- BaCr2O4 (Pnma, #62), (101)-oriented surface: ML-r²SCAN+U occupied surface-state energy relative to the VBM 0.63 eV
- Ca2As2O7 (Cmc21), (110) surface: ML-r²SCAN occupied surface-state energy relative to the VBM 0.269 eV
- SrYCuTe3 (Cmcm, #63), (010)-oriented surface: ML-r²SCAN+rVV10 occupied surface-state energy relative to the VBM 0.152 eV
- LaCuOS (P4/nmm), (101) surface: ML-r²SCAN occupied surface-state energy relative to the VBM 0.196 eV
- yttrium tantalate (YTaO4) (I4_1/amd, #141), (101)-oriented surface: ML-r²SCAN occupied surface-state energy relative to the VBM 0.191 eV
- SrS3 (P21212), (010) surface: ML-r²SCAN+rVV10 occupied surface-state energy relative to the VBM 0.437 eV
- Mg3BiAs2P (Pnma), (011) surface: ML-r²SCAN occupied surface-state energy relative to the VBM 0.193 eV
- PtHfO4 (P2/c, #13), (100)-oriented surface: ML-r²SCAN occupied surface-state energy relative to the VBM 0.237 eV
- Na2Ga2Te3S (C2, #5), (001)-oriented surface: ML-r²SCAN+rVV10 occupied surface-state energy relative to the VBM 0.268 eV
- Mg2BN2F (Pnma), (210) surface: ML-r²SCAN occupied surface-state energy relative to the VBM 0.211 eV
- Ca3AlAs3 (Cmce, #64), (201)-oriented surface: ML-r²SCAN+rVV10 occupied surface-state energy relative to the VBM 0.152 eV
- ScWN3 (P21/m), (10-1) surface: ML-r²SCAN occupied surface-state energy relative to the VBM 0.183 eV
- Sr2Nb3O8 (C2/m, #12), (10-1)-oriented surface: ML-r²SCAN+U occupied surface-state energy relative to the VBM 0.190 eV
- La(SO4)Cl (P2_1/c, #14), (001)-oriented surface: ML-r²SCAN occupied surface-state energy relative to the VBM 0.187 eV
- Lu3Mn6TeAs3O5 (Pc, #7), (210)-oriented surface: ML-r²SCAN occupied surface-state energy relative to the VBM 0.298 eV
- LaFeTeO6 (P-31c, #163), (0001)-oriented surface: ML-r²SCAN+U occupied surface-state energy relative to the VBM 0.326 eV